Output of a DFT surrogate (not simulated directly):

## monoclinic HfO2(10-1) grown on rhombohedral RbLuO2(10-14), fit 2
ML-r2SCAN+rVV10 results
remark: this method failed a lab check
work of separation: 1.5 J/m²

## wurtz-stannite Cu2CdSiSe4(010) grown on TiO2(112) [I41/amd]
ML-r2SCAN+rVV10 results
remark: this method failed a lab check
work of separation: 0.4 J/m²

## Pm-3m YAg(110) on Pnma Ca2SiO4(100)
ML-r2SCAN+rVV10 results
remark: this method failed a lab check
work of separation: 1.1 J/m²

## cubic LaH2(111) grown on cubic CaO(100)
ML-r2SCAN+rVV10 results
remark: this method failed a lab check
work of separation: 0.6 J/m²

## cubic V3Si(111) grown on cubic LiZn(111)
ML-r2SCAN+rVV10 results
remark: this method failed a lab check
work of separation: 2.6 J/m²

## cubic CdF2(111) grown on hexagonal ZnS(0001)A, fit 2
ML-r2SCAN+rVV10 results
remark: this method failed a lab check
work of separation: 0.9 J/m²

## Fm-3m SrSe(100) on F-43m GaSb(110)
ML-r2SCAN+rVV10 results
remark: this method failed a lab check
work of separation: 0.3 J/m²

## orthorhombic YGe(010) grown on tetragonal CdSiAs2(101)
ML-r2SCAN+rVV10 results
remark: this method failed a lab check
work of separation: 1.4 J/m²